Estimated by a model fitted to DFT

Pt, Re_Pt–V_Pt pair, fcc by estimated r2SCAN → energy barrier for diffusion (excluding formation) 1.69 eV
WSe2 (space group P63/mmc), diffusing Fe interstitials, q = +2, bulk 2H by ML-estimated r2SCAN → migration energy 1.02 eV
SiC (space group F-43m), migration of interstitial Ru, 3C, charge 0 by ML-estimated r2SCAN → activation energy for migration 2.28 eV
Al2O3 (space group C2/m), Ta_i in the +5 charge state, θ-phase by estimated r2SCAN → migration energy 2.27 eV
BN (space group F-43m), migration of interstitial gold, zinc-blende, charge +1 by ML-estimated r2SCAN → migration barrier 1.42 eV
TiO2 (space group P42/mnm), Si_int [+2], rutile by ML-r2SCAN → hopping barrier for long-range diffusion 1.12 eV
tetragonal zirconium oxide (space group P42/nmc, tetragonal), interstitial vanadium diffusion, +2 charge state by surrogate DFT (r2SCAN) → migration barrier 2.35 eV
ZnO, I in interstitial configuration with charge +3, wurtzite by ML-r2SCAN → diffusion barrier 0.95 eV